ML-r²SCAN+rVV10 gives CsCuS (Cmcm) a ΘD of 135 K.
ML-DFT (r2SCAN) gives Y11Ga4Ir9 (No. 65) a ρ·λ of 30 ×10⁻¹⁶ Ω m².